{"formula": "KMnSe2", "sg": "I-4m2", "case": "(112) surface", "xc": "an ML model of the study of adsorption in HSE06+D4 (starting from r²SCAN's structures)", "adsorption energy of H by HSE06+D4 [eV]": -0.15}
{"formula": "orthorhombic Ni₅YSi₃", "sg": "Pnma, orthorhombic", "case": "(100)-oriented surface", "xc": "ML-r2SCAN", "adsorption energy of N by r2SCAN [eV]": -1.01}
{"formula": "trigonal NiErGeCl", "sg": "P3̄m1, trigonal", "case": "(011̄2)-oriented surface", "xc": "ML-RPBE", "adsorption energy of S by RPBE [eV]": -1.30}
{"formula": "tetragonal CoScBC", "sg": "P4/nmm, tetragonal", "case": "(111)-oriented surface", "xc": "an ML model of the study of adsorption in HSE06+D4 (starting from r²SCAN's structures)", "adsorption energy of CO by HSE06+D4 [eV]": -2.12}